The following values are all machine-learning estimates of the named functional's results, rather than calculations or measurements. Some random noise has been added.

Entry for the first-neighbour pair formed by a single Ta atom replacing Si and the Au_i defect in SiGe (F-43m): estimated HSE06 binding energy (neutral pair relative to its separate neutral parts, positive if bound) = 3.4 eV.
The table lists the estimated HSE06 pair binding energy for the nearest-neighbour pair of the Ru_Ge substitutional defect and the Sb_Si substitutional defect in SiGe (remark: all defects neutral) as 1.0 eV.
For a complex of substitutional Pt on the Ga site and a vacant As site at nearest-neighbour separation in zinc-blende GaAs, the pair stabilization energy (energy saved by combining two neutral defects into a neutral complex) expected from estimated HSE06 is about 2.1 eV.
The table lists the estimated r2SCAN+rVV10 interfacial work of separation for In(101) on Al-ended γ-LiAlO2-type LiAlO2(101) with Si at an areal density of 9.6 nm^-2 where the two meet (remark: this method failed a lab check: a work of adhesion's change between two substrates) as 1.3 J/m2.
The estimated r2SCAN prediction for the relaxed separation work (lower of the values for leaving the impurity on the film or on the substrate) of Co(0001) deposited over 1/3 ML of S on wolframite-type MgWO4(010) (remark: not checked against measurements) is 0.0 J/m2.
The pair stabilization energy (energy saved by combining two neutral defects into a neutral complex) obtained with estimated HSE06 for the nearest-neighbour pair of N on the Ge sublattice and an extra Cr atom between lattice sites in Ge (Fd-3m) is 3.0 eV.
The incremental interstitial binding energy obtained with estimated HSE06 for a dopant-vacancy complex of composition Mg2V in Ge with an extra Cl atom between lattice sites attached (remark: all defects neutral) is about 3.25 eV.
For W at a site normally held by Ge adjacent to an interstitial Cu atom in SiGe (F-43m), estimated HSE06 gives the neutral complex binding energy as about 2.8 eV.
For a single P vacancy in the first coordination shell of the B interstitial in zinc-blende GaP, we find the estimated HSE06 binding energy (neutral pair relative to its separate neutral parts, positive if bound) to be 4.7 eV.
Checked the estimated r2SCAN+rVV10 relaxed separation work (lower of the values for leaving the impurity on the film or on the substrate) for an overlayer of Y(0001) on TaN(10-11) (ε-TaN structure) with 1.4e15 Mn atoms per square centimetre at the buried interface (remark: this method has passed no lab check, and failed one on pairs that react) and got 4.2 J/m2.
What does estimated HSE06 give for the defect binding energy (pair and separate parts all uncharged, positive means bound) of the centre in BAs (F-43m) resulting from the capture of the Sc interstitial by a vacant B site? 3.5 eV.
The estimated r2SCAN+rVV10 result for the work of separation (relaxed separated slabs minus the joined interface, per unit area, with the impurity on its preferred side) of Ru(0001) on TiO2(110) (rutile structure) with a sheet density of 1.2e15 Cr atoms per cm² where the two meet (remark: this method failed a lab check: a work of adhesion's change between two substrates) is 3.2 J/m2.
System: an empty As lattice site directly beside the Re-on-In substitution in In0.5Ga0.5As, with In and Ga in alternate (001) planes (the real alloy is mostly random); functional: estimated HSE06; neutral binding energy (referenced to the two isolated neutral defects, positive if pairing is favoured): -0.1 eV.
